Calculated results with some random noise added

At the approximate HSE06 level, a hydrogen atom at an interstitial site beside a strontium atom occupying a hafnium site in monoclinic HfO2 shows a thermodynamic -1/-3 level above the valence band of 4.87 eV.
According to approximate HSE06, a Zn atom occupying an Al site beside Be substituting for Al in w-AlN has a position of the +1/0 level above the VBM of 0.07 eV.
At the approximate HSE06 level, a nearest-neighbor pair of Sn in place of one Si atom and substitutional S on the O sublattice in alpha-quartz SiO2 in P3221 (remark: S_O–Sn_Si(+3) may not be converged) shows a transition level above valence band (+3/+1) of 0.6 eV.
At the approximate HSE06 level, C at a site normally held by Si in the first coordination shell of the Si vacancy in 3C-SiC (remark: C_Si–v_Si(+1) can rearrange into a lower defect; C_Si–v_Si can rearrange into a lower defect) shows a ε(+1/0) referenced to the valence band edge of 0.61 eV.